amorphous Al87Nb10Zr3 oxide by ML-r2SCAN+rVV10 (remark: a learned potential made the glass) => formation energy -3.19 eV per atom
orthorhombic ordered CdTe0.25S0.75 (space group Pmn2_1), In at the Cd position by ML-r2SCAN+rVV10 with HSE06 band edges (remark: further charges may be stable) => transition level ε(+/0) measured from the VBM 1.83 eV